crystal	space group	theory	rigidity modulus [GPa]
GaCo2N3	Imm2	ML-r²SCAN	63